Learned estimates of DFT results for known or invented materials.

ML-r2SCAN+rVV10 predicts that amorphous SiGeOxNy (Si:Ge = 90:10, O:N = 33:67) (remark: a learned potential made the glass) has a ΔEf of -1.5 eV atom⁻¹.
ML-r2SCAN+rVV10 predicts that amorphous Sn0.69Ga0.29Zn0.02O1.835 (remark: a learned potential made the glass) has a ΔEf of -1.8 eV atom⁻¹.
ML-r2SCAN+rVV10 gives amorphous Al0.54Nb0.25Hf0.21O1.855 (remark: a learned potential made the glass) a ΔEf of -3.2 eV atom⁻¹.
ML-r2SCAN+rVV10 gives amorphous B0.27P0.31N0.2H0.22 (ρ = 2.011 g/cm³) (remark: a learned potential made the glass) a ΔEf of -0.3 eV atom⁻¹.
ML-r2SCAN+rVV10 gives amorphous Lu0.23As0.27Te0.41Se0.09 (remark: a learned potential made the glass) a ΔEf of -0.6 eV atom⁻¹.
ML-r2SCAN+rVV10 predicts that amorphous Al0.67B0.22Ge0.11O1.555 (remark: a learned potential made the glass) has a ΔEf of -2.9 eV atom⁻¹.
ML-r2SCAN+rVV10 predicts that amorphous Cr91H9 at 1.990 g/cm³ (remark: a learned potential made the glass) has a ΔEf of 0.5 eV atom⁻¹.
ML-r2SCAN+rVV10 gives amorphous BMgOxNy (B:Mg = 77:23, O:N = 70:30) (remark: a learned potential made the glass) a ΔEf of -2.1 eV atom⁻¹.
ML-r2SCAN+rVV10 predicts that In0.77Ge0.23 glass (remark: a learned potential made the glass) has a ΔEf of 0.1 eV atom⁻¹.
ML-r2SCAN+rVV10 gives amorphous Ge0.1Te0.81Se0.09 (remark: a learned potential made the glass) a ΔEf of 0.1 eV atom⁻¹.
ML-r2SCAN+rVV10 gives amorphous Si44Hf28Zr28 oxynitride with 54% N (remark: a learned potential made the glass) a ΔEf of -2.3 eV atom⁻¹.
ML-r2SCAN predicts that amorphous Ni57Ca25Al18 (remark: a learned potential made the glass) has a ΔEf of -0.2 eV atom⁻¹.
ML-r2SCAN+rVV10 predicts that amorphous Ge0.1Sb0.27Te0.45Se0.18 (remark: a learned potential made the glass) has a ΔEf of 0.0 eV atom⁻¹.
ML-r2SCAN+rVV10 gives amorphous Al0.59Si0.32P0.09O1.75 (remark: a learned potential made the glass) a ΔEf of -3.0 eV atom⁻¹.
ML-r2SCAN+rVV10 gives amorphous Sc0.52Al0.48O1.5 (remark: a learned potential made the glass) a ΔEf of -3.5 eV atom⁻¹.
ML-r2SCAN+rVV10 gives amorphous Al0.66Si0.11C0.07H0.16 (ρ = 2.292 g/cm³) (remark: a learned potential made the glass) a ΔEf of 0.1 eV atom⁻¹.
ML-r2SCAN+rVV10 gives amorphous Zr75Si25 oxide (remark: a learned potential made the glass) a ΔEf of -3.5 eV atom⁻¹.
ML-r2SCAN+rVV10 gives amorphous C-Si-H (37 at.% Si and 12 at.% H, balance C, ρ = 2.248 g/cm³) (remark: a learned potential made the glass) a ΔEf of 0.3 eV atom⁻¹.
ML-r2SCAN+rVV10 gives amorphous Hf0.59Lu0.41O1.795 (remark: a learned potential made the glass) a ΔEf of -3.8 eV atom⁻¹.
ML-r2SCAN+rVV10 gives amorphous Ta62Zr27Y11 oxide (remark: a learned potential made the glass) a ΔEf of -3.3 eV atom⁻¹.
ML-r2SCAN+rVV10 gives amorphous Zn69Ga24Ta7 oxide (remark: a learned potential made the glass) a ΔEf of -1.8 eV atom⁻¹.
ML-r2SCAN+rVV10 gives amorphous Al0.79La0.21O1.5 (remark: a learned potential made the glass) a ΔEf of -3.4 eV atom⁻¹.
ML-r2SCAN+rVV10 gives amorphous Ge0.28Si0.13Te0.49Se0.1 (remark: a learned potential made the glass) a ΔEf of 0.0 eV atom⁻¹.
ML-r2SCAN+rVV10 predicts that amorphous P0.64Al0.36O2.14 (remark: a learned potential made the glass) has a ΔEf of -2.7 eV atom⁻¹.